A fitted model's guesses for known or invented materials (not calculations).

ML-DFT (r2SCAN) run on a-NiFeAlZr (atomic ratio Ni:Fe:Al:Zr = 47:34:10:9) (remark: a learned potential made the glass) finished: formation energy relative to the pure elements = -0.1 eV/atom
ML-r2SCAN with hybrid band edges run on Ga2Mg2O5/Si interface (remark: a learned potential made the glass; this method failed a lab check) finished: conduction band offset (CBO, barrier for electrons) = 0.2 eV
ML-r2SCAN with HSE06's shift run on melt-quenched amorphous GeTeSe (atomic ratio Ge:Te:Se = 48:16:36) (remark: a learned potential made the glass; this method failed a lab check) finished: estimated optical gap E_opt from Tauc extrapolation = 0.7 eV
ML-r2SCAN+rVV10 run on bilayer Ca3Cd2O4I2 (remark: this method failed a lab check) finished: work of separation W_sep = 0.28 J m⁻²
ML-DFT (r2SCAN) run on RhAlPtCa in Cmc21 finished: rigidity modulus = 42 GPa
ML-DFT (r2SCAN) run on GaMgB6H10 in P-1 finished: high-frequency relative permittivity = 3.2
ML-DD-r2SCANH with spin-orbit coupling run on RbInSnSe4 in I-4 finished: estimated bandgap = 3.1 eV
ML-HSE06 with spin–orbit coupling run on GaSb0.875As0.125–InAs heterointerface, strained to GaSb (001) (remark: this method failed a lab check) finished: conduction band discontinuity ΔEc (positive if higher in the second layer) = -0.7 eV
ML-DFT (r2SCAN) run on Pd8TcCu2V in Pc finished: average linear thermal expansion coefficient at 300 K = 12 ppm/K
ML-r2SCAN with hybrid band edges run on amorphous ScYO3 on 3C-SiC (remark: a learned potential made the glass; this method failed a lab check) finished: conduction band offset (CBO, barrier for electrons) = 2.7 eV
ML-DFT (r2SCAN) run on InPt2Ca5 in Pnma finished: estimated bandgap = 0.0 eV
ML-hybrid DFT (HSE06) run on bodieite (Bi2SO10Te2), O-site N (remark: further charges may be stable) finished: (0/1-) level relative to the valence band maximum = 1.5 eV